# Values estimated by a neural network for possibly hypothetical materials (not calculations)

Mg7Si6PoF42 (space group R-3) by ML-HSE -> estimated minimum direct band gap 7.63 eV
PaSrLi2Br8 (space group P-1) by ML-HSE -> estimated minimum direct band gap 3.22 eV
MoPbGeN4 (space group P63) by ML-r²SCAN -> estimated minimum direct band gap 2.22 eV
Cd2TlNpNa2Rb2Br16 (space group P-1) by ML-HSE -> estimated minimum direct band gap 1.43 eV
SeBrCl (space group Pnma) by ML-HSE -> estimated minimum direct band gap 2.54 eV
ScCd6KTe8 (space group P-3m1) by ML-r2SCAN+rVV10 -> estimated minimum direct band gap 1.30 eV
FeSnNbO6 (space group C2/c) by ML-r2SCAN+U -> estimated minimum direct band gap 2.36 eV
Au2MgSiTe4 (space group I-42m) by ML-r2SCAN+rVV10 -> estimated minimum direct band gap 0.58 eV
La2Ca3Sb4 (space group P-1) by ML-r²SCAN -> estimated minimum direct band gap 0.53 eV
H2Y2O7Ga2 (space group P21/c) by ML-r²SCAN -> estimated minimum direct band gap 4.56 eV
NpCoLi2O6 (space group Fm-3m) by ML-r²SCAN -> estimated minimum direct band gap 0.68 eV
W9U2Rb7Cl39 (space group Pbam) by ML-r2SCAN+U -> estimated minimum direct band gap 1.63 eV
Cd2SrK2FrCl9 (space group P-1) by ML-HSE -> estimated minimum direct band gap 5.19 eV
KCu4P3O12 (space group P-1) by ML-r2SCAN+U -> estimated minimum direct band gap 2.10 eV
Zr2S5 (space group P21/m) by ML-r2SCAN+rVV10 -> estimated minimum direct band gap 1.40 eV
Cu3Rb3As2 (space group R-3m) by ML-HSE -> estimated minimum direct band gap 2.10 eV
C4H8ClLiO2 (space group C2) by ML-r2SCAN+rVV10 -> estimated minimum direct band gap 5.79 eV
HfSnO4 (space group I-4m2) by ML-GW (G0W0 from r2SCAN) -> estimated minimum direct band gap 5.87 eV
Bi2MgO4 (space group Fd-3m) by ML-SCAN -> estimated minimum direct band gap 2.58 eV
SnCoNaF6 (space group P-31c) by ML-HSE -> estimated minimum direct band gap 4.36 eV
Sn8RbLi6F24 (space group C2) by ML-HSEsol -> estimated minimum direct band gap 2.75 eV
Sn2ZnCdCs4 (space group C2/m) by ML-r²SCAN -> estimated minimum direct band gap 0.73 eV
MoCoFe2ZnSeO8 (space group P-1) by ML-r2SCAN+U -> estimated minimum direct band gap 1.40 eV
CaHfS3 (calcium hafnium sulfide) (space group C2/m) by ML-HSE -> estimated minimum direct band gap 2.48 eV